- ErH2/CdZnTe2(110) contact: ML-r2SCAN with HSE06 band edges (remark: this method failed a lab check; 4f levels left out) electron barrier 0.23 eV
- TiRu(110)/ZrB2(0001) interface: ML-r2SCAN+rVV10 (remark: this method failed a lab check) work of separation 5.71 J/m²
- Y3Ge5(001)/CaSe(100) interface: ML-r2SCAN+rVV10 with HSE06 band edges (remark: this method failed a lab check) electron barrier 1.17 eV
- rhombohedral Na4O12Sn3Zr2 (R-3c, No. 167): ML-r2SCAN meta-GGA shear modulus 62 GPa
- Mn (P63/mmc), dilute Rh solute: ML-r2SCAN meta-GGA heat of solution from its element -0.94 eV
- orthorhombic Ge5Pt4SbTe (Pmm2, No. 25), Sb and Pt on each other's sites, charge: 0: ML-r2SCAN meta-GGA energy to exchange two nearby atoms 1.84 eV
- monoclinic As4Ca3Sb2 (P2_1/c, No. 14), substitutional carbon impurity at the arsenic site (CAs), in the growth limit that most favours this defect: ML-r2SCAN with HSE06 band edges (remark: further charges may be stable) formation energy with Fermi level in mid gap 2.75 eV
- Zr–Ti–Mg amorphous alloy (53 at.% Zr, 37 at.% Ti and 10 at.% Mg): ML-r2SCAN meta-GGA (remark: a learned potential made the glass) density 5.45 g/cm³
- CdCa gate electrode on amorphous Al2O3: ML-r2SCAN meta-GGA (remark: a learned potential made the glass) unrelaxed work of separation 2.28 J/m²
- trigonal AgAl3Li2Rh3Si3 (P3, No. 143): ML-HSE06 hybrid DFT predicted band gap 0.00 eV
- trigonal GeINp (P-3m1, No. 164): ML-r2SCAN+rVV10 predicted band gap 0.00 eV
- amorphous SiO2/HfO2 with an oxide layer of 50% C and 50% Gd: ML-r2SCAN meta-GGA (remark: a learned potential made the glass; this method failed a lab check; the HfO2 is largely crystalline) threshold shift -0.480 V